Crystal  Symmetry  Functional  Long-wavelength birefringence
C14H28N2O4  P-1  ML-r2SCAN+rVV10 shifted to the HSE06 gap  0.077
Mg4NF5  C2/m  ML-r2SCAN shifted to the HSE06 gap  0.037
CH3O3SbSn  P21/c  ML-r2SCAN+rVV10 shifted to the HSE06 gap  0.063
AuRhCl3F3  P-1  ML-r2SCAN shifted to the HSE06 gap  0.73